Surrogate-model predictions

When a Co(0001)/TiAl-terminated Ti3AlN(111) stack is calculated with estimated r²SCAN+rVV10 (remark: this method has passed no lab check, and failed one on pairs that react), the work of separation is 4.76 J/m².

When CrO2(110) with a Co2FeAl(110) overlayer is calculated with estimated r²SCAN+rVV10, the work of separation is 2.06 J/m².

We ran estimated r²SCAN+rVV10 on InAs(111)A with a La2GeI2(0001) overlayer and found that its work of separation is 0.22 J/m².

When CuGaSe2(101) with a KMgH3(110) overlayer is calculated with estimated r²SCAN+rVV10, the work of separation is 0.92 J/m².